Rough figures, taken from calculations and perturbed at random

* Hf0.5Zr0.5O2 in hafnia's polar orthorhombic form, with Hf and Zr in alternate (001) planes, C substituting for O next to substitutional Sc on the Hf sublattice: approximate HSE06 (remark: the host may rearrange around C_O–Sc_Hf(+5); C_O–Sc_Hf(+5) may not be converged; the host may rearrange around C_O–Sc_Hf(+3)) distance of the +5/+3 level below the conduction band 2.61 eV
* θ-Al2O3, extra, interstitial H atom paired with a H atom at an interstitial site: approximate HSE06 +2/0 thermodynamic level below the CBM 3.25 eV